Output of a DFT surrogate for materials that may not exist (not simulated directly)

With ML-r²SCAN+rVV10 with HSE06 band edges, we obtain for Pm-3n Nb3Ge(100) on Im-3 IrP3(100) (remark: this method failed a lab check) an electron barrier of 1.1 eV.
Calculations on Pnma Ni2Ge(001) on Pnma Sb2Se3(100) with ML-r²SCAN+rVV10 with HSE06 band edges (remark: this method failed a lab check) yield an electron barrier of 0.6 eV.
With ML-r²SCAN+rVV10 with HSE06 band edges, we obtain for a Ca(110) [Fm-3m] contact to RuTe2(110) [Pa-3] (remark: this method failed a lab check) an electron barrier of -0.4 eV.
With ML-r²SCAN+rVV10 with HSE06 band edges, we obtain for a NiSi2(110) [Fm-3m] contact to RbO(011) [Immm] (remark: this method failed a lab check) an electron barrier of 2.6 eV.